Machine-learning estimates, not calculations

At the ML-estimated HSE06 level, Ga substituting for Si adjacent to Ga at a site normally held by C in 4H-SiC in P63mc shows a binding energy with the Fermi level at the valence band's top of 1.44 eV.